Machine-learning estimates, not calculations

Tin hopping via vacancies in CaF2 (space group Fm-3m) (fluorite-type, on Ca's site, paired with a vacancy of Ca, charge -2) was studied in surrogate r2SCAN, where its migration barrier equals 2.05 eV.
The -2 state of Ge atom at an interstitial site in LaAlO3 (rhombohedral) was studied in ML-predicted r2SCAN, where its activation energy for migration equals 1.27 eV.
The Cl_O-V_O pair in charge state +1 in Y3Al5O12 (space group Ia-3d) (garnet) was studied in surrogate r2SCAN, where its rate-limiting migration barrier equals 3.5 eV.
Migration of interstitial N in SiC (space group F-43m) (3C, charge +2) was studied in surrogate HSE06, where its kinetic barrier to long-range diffusion equals 2.44 eV.
Within ML-predicted r2SCAN, Ti_int^+2 in BAs (space group F-43m) (zinc-blende) is found to have a migration barrier of 2.48 eV.
Interstitial Zr in charge state +2 in Si (diamond-cubic) was studied in ML-predicted HSE06, where its energy barrier for diffusion (excluding formation) equals 1.92 eV.
Vacancy-assisted Y on Hf sites (with V_Hf) in charge state -5 in polar orthorhombic HfO2 was studied in ML-estimated HSE06, where its long-range migration barrier equals 2.91 eV.
I migration by the interstitial mechanism in GaSb (space group F-43m) (zinc-blende, charge -1) was studied in ML-estimated r2SCAN, where its migration energy equals 1.09 eV.
Within ML-estimated r2SCAN, Se_P–V_P pair in charge state -2 in InP (zinc-blende) is found to have a diffusion barrier of 2.45 eV.
Substitutional Cr on the N sublattice diffusing with a N vacancy in ZrN (rock-salt) was studied in estimated r2SCAN, where its energy barrier for diffusion (excluding formation) equals 3.84 eV.
Within ML-r2SCAN, S_int^0 in YF3 (space group Pnma) (orthorhombic) is found to have a kinetic barrier to long-range diffusion of 0.59 eV.
S_O + V_O complex in charge state 0 in BeO (wurtzite) was studied in ML-r2SCAN, where its migration barrier equals 5.14 eV.
In_i [+3] in tetragonal ZrO2 was studied in estimated HSE06, where its energy barrier for diffusion (excluding formation) equals 2.03 eV.
Ta_i [+4] in cuprite Cu2O was studied in estimated r2SCAN, where its diffusion barrier equals 1.01 eV.
Within ML-r2SCAN, F_S + V_S complex in charge state +1 in zinc-blende ZnS is found to have a diffusion barrier of 2.54 eV.
Within estimated r2SCAN, diffusing Ge interstitials, q = -2 in hafnon, HfSiO4 is found to have a migration barrier of 0.84 eV.